Approximate values from a learned model (not first-principles results).

With ML-r2SCAN shifted to the HSE06 gap, we obtain for ZnAu₂O₄ (I4₁/amd, no. 141) a c-axis refractive index at 589 nm of 2.16.

With ML-r2SCAN+U shifted to the HSE06 gap, we obtain for GaCrSeO₆ (P4₂nm, no. 102) a c-axis refractive index at 589 nm of 2.22.

With ML-r2SCAN shifted to the HSE06 gap, we obtain for Lu₃AlO₆ (Cmc2₁, no. 36) a c-axis refractive index at 589 nm of 1.91.

Calculations on BaBiON (Pmc2₁, no. 26) with ML-r2SCAN shifted to the HSE06 gap yield a c-axis refractive index at 589 nm of 2.62.

Calculations on Rb₃RhF₈ (P6₃mc, no. 186) with ML-r2SCAN shifted to the HSE06 gap yield a c-axis refractive index at 589 nm of 1.63.

With ML-r2SCAN+rVV10 shifted to the HSE06 gap, we obtain for Ba₂SbCl (R3̄m, no. 166) a c-axis refractive index at 589 nm of 2.98.

With ML-r2SCAN shifted to the HSE06 gap, we obtain for RaGaH5 (P21) a c-axis refractive index at 589 nm of 1.93.

Calculations on Zn4Cu2Se6S3 (I41md) with ML-r2SCAN+rVV10 shifted to the HSE06 gap yield a c-axis refractive index at 589 nm of 3.09.

Calculations on Cd4In5Te4P5 (C222) with ML-r2SCAN+rVV10 shifted to the HSE06 gap yield a c-axis refractive index at 589 nm of 3.43.

Calculations on K₅LaY₂ScBS₁₀ (I4̄2m, no. 121) with ML-r2SCAN shifted to the HSE06 gap yield a c-axis refractive index at 589 nm of 2.24.

Calculations on ThBiNSe₂ (P4/nmm, no. 129) with ML-r2SCAN shifted to the HSE06 gap with spin–orbit coupling yield a c-axis refractive index at 589 nm of 3.50.

With ML-r2SCAN+U+rVV10 shifted to the HSE06 gap, we obtain for CsCrGe₂Cl₈ (P3̄, no. 147) a c-axis refractive index at 589 nm of 2.00.

With ML-r2SCAN shifted to the HSE06 gap, we obtain for ordered K₁.₅Na₀.₅CrO₄ (P3̄m1, no. 164) a c-axis refractive index at 589 nm of 1.92.

Calculations on Rb₂Zr₃OF₁₂ (R3̄m, no. 166) with ML-r2SCAN shifted to the HSE06 gap yield a c-axis refractive index at 589 nm of 1.59.

Calculations on Rb2Ca2Ga2Br9Cl3 (P312) with ML-r2SCAN+rVV10 shifted to the HSE06 gap yield a c-axis refractive index at 589 nm of 1.73.

Calculations on Ti2TlFe2Cl7F6 (Cmmm) with ML-r2SCAN+U shifted to the HSE06 gap yield a c-axis refractive index at 589 nm of 1.86.